Estimates from a network trained on simulations for materials that may not exist (not first-principles results):

Within an ML model of a learned potential, amorphous Si90Ta7Mg3 oxide is found to have a density of 2.54 g/cm³.

amorphous Si88Al8Sc4 oxynitride with 20% N was studied in an ML model of a learned potential, where its density equals 2.49 g/cm³.

amorphous Sr44Si38La18 oxide was studied in an ML model of a learned potential, where its density equals 4.21 g/cm³.

melt-quenched amorphous SiTaTiON (24.2 at.% Si, 7.7 at.% Ta, 3.2 at.% Ti, 46.7 at.% O and 18.2 at.% N) was studied in an ML model of a learned potential, where its density equals 3.80 g/cm³.

melt-quenched amorphous lanthanum silicon aluminum oxide (Si/(La+Si+Al) = 0.36, Al/(La+Si+Al) = 0.17) was studied in an ML model of a learned potential, where its density equals 4.54 g/cm³.

amorphous Ge37Si12Se44Te7 was studied in an ML model of a learned potential, where its density equals 4.31 g/cm³.

Within an ML model of a learned potential, melt-quenched amorphous silicon magnesium aluminum yttrium oxide (Mg/(Si+Mg+Al+Y) = 0.26, Al/(Si+Mg+Al+Y) = 0.23, Y/(Si+Mg+Al+Y) = 0.16) is found to have a density of 3.13 g/cm³.

Within an ML model of a learned potential, melt-quenched amorphous SiScON (33.7 at.% Si, 3.3 at.% Sc, 44.1 at.% O and 18.9 at.% N) is found to have a density of 2.61 g/cm³.

melt-quenched amorphous silicon lanthanum aluminum oxide (La/(Si+La+Al) = 0.37, Al/(Si+La+Al) = 0.2) was studied in an ML model of a learned potential, where its density equals 4.08 g/cm³.

Within an ML model of a learned potential, melt-quenched amorphous Se-Te-Sb-Ge (30 at.% Te, 17 at.% Sb and 13 at.% Ge, balance Se) is found to have a density of 5.00 g/cm³.

amorphous As32Ga10Ge19Te25S14 was studied in an ML model of a learned potential, where its density equals 4.74 g/cm³.

Within an ML model of a learned potential, melt-quenched amorphous SiYON (29.1 at.% Si, 9.7 at.% Y, 37.9 at.% O and 23.2 at.% N) is found to have a density of 3.37 g/cm³.

Within an ML model of a learned potential, melt-quenched amorphous gallium titanium lanthanum oxide (Ti/(Ga+Ti+La) = 0.28, La/(Ga+Ti+La) = 0.08) is found to have a density of 4.58 g/cm³.

melt-quenched amorphous silicon tantalum yttrium oxide (Ta/(Si+Ta+Y) = 0.27, Y/(Si+Ta+Y) = 0.1) was studied in an ML model of a learned potential, where its density equals 3.83 g/cm³.

melt-quenched amorphous Te-As-Ge (16 at.% As and 13 at.% Ge, balance Te) was studied in an ML model of a learned potential, where its density equals 5.38 g/cm³.

Within an ML model of a learned potential, amorphous As25Mg13S62 is found to have a density of 2.77 g/cm³.

amorphous La71As29 oxide was studied in an ML model of a learned potential, where its density equals 5.54 g/cm³.

amorphous Ge46As16S32Te6 was studied in an ML model of a learned potential, where its density equals 4.13 g/cm³.

Within an ML model of a learned potential, melt-quenched amorphous Se-Si-Te-Sb (32 at.% Si, 21 at.% Te and 8 at.% Sb, balance Se) is found to have a density of 3.71 g/cm³.

amorphous As52Al48 oxynitride with 39% N was studied in an ML model of a learned potential, where its density equals 3.75 g/cm³.

amorphous Si74Sc26 oxynitride with 11% N was studied in an ML model of a learned potential, where its density equals 2.63 g/cm³.

Within an ML model of a learned potential, amorphous Sb46Ta38Y16 oxide is found to have a density of 5.51 g/cm³.

Within an ML model of a learned potential, melt-quenched amorphous S-Ga-As (20 at.% Ga and 7 at.% As, balance S) is found to have a density of 2.71 g/cm³.

melt-quenched amorphous SiTaYON (24.1 at.% Si, 7.6 at.% Ta, 1.3 at.% Y, 63 at.% O and 4 at.% N) was studied in an ML model of a learned potential, where its density equals 3.51 g/cm³.